# Predictions of a model fitted to DFT for materials that may not exist (not first-principles results)

We ran ML-r²SCAN+rVV10 on the 1T-TaS2–1L Bi2Se3 interface and found that its unrelaxed W_sep is 0.27 J/m^2.

When MgZrAgW (F-43m) is calculated with ML-r2SCAN, the K_0 is 124 GPa.

When TaIr7(110) surface (Fm-3m) is calculated with an ML model of the study of adsorption in HSE06 (starting from r²SCAN's structures), the adsorption energy E_ads of CO calculated with the HSE06 hybrid functional is -2.31 eV.

When Ba7Ca7Mg7NiPt (R3m) is calculated with ML-r2SCAN, the free-carrier plasma frequency is 1.83 eV.

When La2Sc2Tl2O (I4/mmm) is calculated with ML-r²SCAN+rVV10, the elastic shear modulus is 44.3 GPa.

When the La impurity in W at T = 550 K is calculated with ML-r2SCAN, the free energy of grain boundary segregation is -2.70 eV.

We ran ML-r²SCAN with hybrid band edges on amorphous Ti0.9Si0.1S2 on 4H-SiC (remark: a learned potential made the glass; this method failed a lab check) and found that its electron injection barrier is 0.19 eV.

When SrMg2Ni (Cmcm) is calculated with ML-PBEsol + SOC, the bulk resistivity at room temperature is 22.7 μΩ-cm.

When amorphous S20Ag18Se62 is calculated with ML-r²SCAN+rVV10 (remark: a learned potential made the glass), the elastic modulus is 21.4 GPa.

We ran ML-r²SCAN with HSE06 band edges on the Y5Ge3–Si (100) interface, with H segregated at the interface (remark: this method failed a lab check) and found that its Schottky barrier Φ_n is 0.11 eV.

When CaCo5(11-21) surface (P6/mmm) is calculated with ML-r2SCAN, the E_ads of NH3 (r2SCAN) is -0.88 eV.

We ran ML-r2SCAN on the BeIn/ZrO2 interface (remark: a learned potential made the glass) and found that its rigid work of separation is 1.99 J/m^2.

We ran ML-HSE06 + SOC on the Al0.9375Ga0.0625P0.25Sb0.75/Ga0.6875In0.3125P interface, (110) orientation, at the in-plane lattice constant of Al0.25Ga0.75As (remark: this method failed a lab check) and found that its VBO (Al0.9375Ga0.0625P0.25Sb0.75 − In0.3125Ga0.6875P) is 0.93 eV.

When AgSc3Sb2Te2 (P-4m2) is calculated with ML-HSEsol, the electronic dielectric constant is 12.1.

When TaIrAl2 (P4/mmm) is calculated with ML-r2SCAN, the predicted bandgap is 0.00 eV.

When bilayer CoC2N2Te2 is calculated with ML-r²SCAN+rVV10 (remark: this method failed a lab check), the energy per unit area required to separate the layers is 0.247 J/m^2.

When amorphous Si23Te13Se64 is calculated with ML-r²SCAN with HSE06's shift (remark: a learned potential made the glass; this method failed a lab check), the predicted Tauc-plot optical bandgap is 1.54 eV.

We ran ML-r2SCAN on Mg15Te4S11(11-20) surface (P3m1) and found that its E_surf is 0.49 J/m^2.

We ran ML-r2SCAN on KVWO6 (Cm) and found that its r2SCAN-calculated ε_inf is 4.28.

When YCrO3 (R-3c) is calculated with ML-HSE06, the electronic dielectric constant is 4.67.

When PtInTe(01-18) surface (R-3m) is calculated with ML-r²SCAN+rVV10, the E_surf is 0.72 J/m^2.

We ran ML-r2SCAN on Ba2Sr4U2Ga6Si5 (C2/m) and found that its elastic shear modulus is 34.5 GPa.

We ran ML-r2SCAN on GdAgSi(0001) surface (P-62m) and found that its E_surf is 1.49 J/m^2.

We ran ML-r2SCAN on NaLi3Se2 (C2/c) and found that its m_h* is 1.22 mₑ.